Machine-learning estimates, not calculations

film of P6₃22 Ni₃N(0001) on Cmcm ScGe₂(010) by ML-r2SCAN+rVV10 -> ideal work of separation 3.75 J/m²